A dilute Y solute in Hf in P63/mmc was studied in ML-DFT-r2SCAN, where its ΔH_sol (elemental solute reference) equals 0.64 eV.